Surrogate-model predictions

Im$\bar{3}$m Ta(110)/R$\bar{3}$c AlF$_3$(11$\bar{2}$0) was studied in ML-r2SCAN+rVV10 (remark: this method failed a lab check: work of separation), where its work per unit area to separate the interface into two free surfaces equals 0.8 J/m².

Pm$\bar{3}$m HoMg(110)/P6$_3$/mmc Mg(10$\bar{1}$0) was studied in ML-r2SCAN+rVV10, where its work per unit area to separate the interface into two free surfaces equals 1.6 J/m².

Pm$\bar{3}$m SrMg(100)/Pm$\bar{3}$m ZrRh$_3$(100) was studied in ML-r2SCAN+rVV10, where its work per unit area to separate the interface into two free surfaces equals 3.3 J/m².

Within ML-r2SCAN+rVV10, Im$\bar{3}$m Mo(110)/I4mm BaSrTi$_2$O$_6$(110) [perovskite (100)] (remark: this method failed a lab check: work of separation) is found to have a work per unit area to separate the interface into two free surfaces of 2.2 J/m².

Within ML-r2SCAN+rVV10, P6$_3$/mmc TaS$_2$(0001)/F$\bar{4}$3m InAs(110) (remark: this method failed a lab check: work of separation) is found to have a work per unit area to separate the interface into two free surfaces of 0.4 J/m².

Pm-3m PdCu3(111) on Fm-3m La(100) was studied in ML-r2SCAN+rVV10, where its work per unit area to separate the interface into two free surfaces equals 2.8 J/m².

Within ML-r2SCAN+rVV10, P4/mmm BaNb$_7$O$_9$(001)/Pnma SrHfO$_3$(010) (remark: this method failed a lab check: work of separation) is found to have a work per unit area to separate the interface into two free surfaces of 2.6 J/m².

Within ML-r2SCAN+rVV10, R$\bar{3}$m Ti$_8$C$_5$(01$\bar{1}$2)/Pm$\bar{3}$m RbCaF$_3$(100) (remark: this method failed a lab check: work of separation) is found to have a work per unit area to separate the interface into two free surfaces of 1.3 J/m².

Im$\bar{3}$m W(110)/R$\bar{3}$m TlSbTe$_2$(10$\bar{1}$4) was studied in ML-r2SCAN+rVV10 (remark: this method failed a lab check: work of separation), where its work per unit area to separate the interface into two free surfaces equals 2.4 J/m².

P$\bar{6}$m2 MoC(10$\bar{1}$0)/Pbam Pb$_3$O$_4$(100) was studied in ML-r2SCAN+rVV10 (remark: this method failed a lab check: work of separation), where its work per unit area to separate the interface into two free surfaces equals 1.5 J/m².

Imm2 Cu$_2$SnTe$_3$(010)/I$\bar{4}$ Ni$_3$P(100) was studied in ML-r2SCAN+rVV10, where its work per unit area to separate the interface into two free surfaces equals 1.6 J/m².

Pm-3m HoTl(111) on Pm-3m CoAl(111) was studied in ML-r2SCAN+rVV10, where its work per unit area to separate the interface into two free surfaces equals 3.4 J/m².

Within ML-r2SCAN+rVV10, Cmcm TaB(010)/P6$_3$/mcm Zr$_5$Si$_3$(10$\bar{1}$0) is found to have a work per unit area to separate the interface into two free surfaces of 4.7 J/m².

I23 Bi$_{12}$GeO$_{20}$(100)/P4$_2$/mcm AgTaF$_6$(001) was studied in ML-r2SCAN+rVV10, where its work per unit area to separate the interface into two free surfaces equals 0.8 J/m².

P4$_2$/nmc HfO$_2$(001)/F$\bar{4}$3m BeTe(100) was studied in ML-r2SCAN+rVV10, where its work per unit area to separate the interface into two free surfaces equals 1.1 J/m².

Im$\bar{3}$m Fe(100)/Pm$\bar{3}$m LaZn(100) was studied in ML-r2SCAN+rVV10, where its work per unit area to separate the interface into two free surfaces equals 3.1 J/m².

Within ML-r2SCAN+rVV10, Fm-3m Pt(100) on Fm-3m CaO(100) (remark: this method failed a lab check: work of separation) is found to have a work per unit area to separate the interface into two free surfaces of 1.5 J/m².

Within ML-r2SCAN+rVV10, R-3m PdCoO2(01-15) on Fm-3m AgBr(100) (remark: this method failed a lab check: work of separation) is found to have a work per unit area to separate the interface into two free surfaces of 1.2 J/m².

P6$_3$/mmc Ta$_4$AlC$_3$(0001)/Pbam Ru$_5$Si$_3$(110) was studied in ML-r2SCAN+rVV10, where its work per unit area to separate the interface into two free surfaces equals 5.3 J/m².

Within ML-r2SCAN+rVV10, the N-terminated Ta$_2$N(11$\bar{2}$1) (ε-Fe2N structure)/Fe(110) interface (remark: this method has passed no lab check, and failed one on pairs that react) is found to have a reversible work per unit area to separate the interface into two free surfaces of 3.3 J/m².

Within ML-r2SCAN+rVV10, P42/nmc HfO2(101) on 4H SiC(0001)A is found to have a work per unit area to separate the interface into two free surfaces of 2.4 J/m².

Within ML-r2SCAN+rVV10, Fm$\bar{3}$m Ag(100)/I$\bar{4}$2d CuAlSe$_2$(103) (remark: this method failed a lab check: work of separation) is found to have a work per unit area to separate the interface into two free surfaces of 1 J/m².

Fm-3m Ir(111) on Fm-3m Pb(111) was studied in ML-r2SCAN+rVV10, where its work per unit area to separate the interface into two free surfaces equals 2.9 J/m².

P6$_3$mc GaN(10$\bar{1}$0)/P$\bar{3}$m1 La$_2$O$_2$S(01$\bar{1}$1) was studied in ML-r2SCAN+rVV10, where its work per unit area to separate the interface into two free surfaces equals 1.1 J/m².